Machine-learning estimates, not calculations

1. zinc-blende gallium antimonide, diffusion of interstitial C, -2 charge state: ML-estimated DFT (r2SCAN) migration barrier 0.72 eV
2. wurtzite gallium(III) nitride, diffusion of interstitial Zr, +4 charge state: ML-DFT (r2SCAN) migration barrier 1.68 eV
3. 3C-silicon carbide, diffusion of interstitial P, -1 charge state: estimated DFT (r2SCAN) migration barrier 1.61 eV
4. wurtzite zinc(II) oxide, diffusion of interstitial Pd, +2 charge state: ML-hybrid DFT (HSE06) migration barrier 1.04 eV
5. θ-aluminum oxide, diffusion of interstitial Ru, +4 charge state: ML-DFT (r2SCAN) migration barrier 1.83 eV
6. zinc-blende cadmium telluride, vacancy-mediated Si diffusion on the Te sublattice, +2 charge state: ML-DFT (r2SCAN) migration barrier 1.08 eV
7. polar orthorhombic hafnia, diffusion of interstitial Ni, +1 charge state: ML-estimated DFT (r2SCAN) migration barrier 1.67 eV
8. wurtzite aluminum nitride, diffusion of interstitial Cr, +2 charge state: ML-predicted DFT (r2SCAN) migration barrier 2.36 eV
9. rutile stannic oxide, diffusion of interstitial N, +2 charge state: surrogate DFT (r2SCAN) migration barrier 1.14 eV
10. rhombohedral yttrium oxyfluoride, diffusion of interstitial Cr, +2 charge state: estimated DFT (r2SCAN) migration barrier 1.58 eV
11. bixbyite indium(III) oxide, vacancy-mediated Ga diffusion on the In sublattice, -3 charge state: ML-estimated DFT (r2SCAN) migration barrier 2.13 eV
12. bulk 2H-molybdenum disulphide, diffusion of interstitial Ru, neutral: ML-estimated hybrid DFT (HSE06) migration barrier 1.38 eV
13. zinc-blende ZnTe, vacancy-mediated W diffusion on the Zn sublattice, neutral: ML-estimated DFT (r2SCAN) migration barrier 1.71 eV
14. Si [Fd-3m], In migration by the interstitial mechanism, diamond-cubic, charge 0: ML-estimated hybrid DFT (HSE06) migration barrier 1.21 eV
15. zinc-blende boron nitride, diffusion of interstitial Cu, neutral: ML-estimated DFT (r2SCAN) migration barrier 0.61 eV
16. GaAs [F-43m], Cr migration by the interstitial mechanism, zinc-blende, charge +2: ML-estimated DFT (r2SCAN) migration barrier 0.7 eV
17. fluorite-type calcium fluoride, diffusion of interstitial Zr, neutral: ML-estimated DFT (r2SCAN) migration barrier 1.51 eV
18. Ga2O3 [C2/m], Pt migration by the interstitial mechanism, β-phase, charge +4: ML-DFT (r2SCAN) migration barrier 1.5 eV
19. Y3Al5O12 [Ia-3d], Fe migration by the interstitial mechanism, garnet, charge 0: estimated hybrid DFT (HSE06) migration barrier 0.48 eV
20. α-quartz germania, diffusion of interstitial Mo, +2 charge state: ML-predicted DFT (r2SCAN) migration barrier 1.16 eV
21. rock-salt titanium mononitride, vacancy-mediated Mn diffusion on the N sublattice: ML-DFT (r2SCAN) migration barrier 3.7 eV
22. zircon-type hafnium orthosilicate, diffusion of interstitial W, +3 charge state: surrogate hybrid DFT (HSE06) migration barrier 1.17 eV
23. rutile titania, diffusion of interstitial vanadium, +2 charge state: ML-predicted DFT (r2SCAN) migration barrier 1.52 eV
24. ordered ferroelectric Hf0.5Zr0.5O2, diffusion of interstitial Fe, +3 charge state: surrogate DFT (r2SCAN) migration barrier 2.53 eV
25. zircon-type ZrSiO4, diffusion of interstitial I, -1 charge state: estimated hybrid DFT (HSE06) migration barrier 0.33 eV
26. tetragonal zirconium dioxide, diffusion of interstitial vanadium, +2 charge state: estimated hybrid DFT (HSE06) migration barrier 2.64 eV
27. orthorhombic nickel monosilicide, vacancy-mediated In diffusion on the Ni sublattice: estimated DFT (r2SCAN) migration barrier 2.61 eV
28. fcc rhodium metal, vacancy-mediated Te diffusion on the Rh sublattice: ML-estimated DFT (r2SCAN) migration barrier 1.83 eV
29. bixbyite scandia, vacancy-mediated Y diffusion on the Sc sublattice, -3 charge state: surrogate hybrid DFT (HSE06) migration barrier 2.84 eV
30. zinc-blende indium(III) phosphide, diffusion of interstitial O, -2 charge state: ML-hybrid DFT (HSE06) migration barrier 1.89 eV
31. cuprite copper(I) oxide, diffusion of interstitial Sn, +4 charge state: ML-predicted DFT (r2SCAN) migration barrier 1.01 eV
32. SiO2 [P3221], Se migration by the interstitial mechanism, α-quartz, charge 0: ML-estimated DFT (r2SCAN) migration barrier 0.79 eV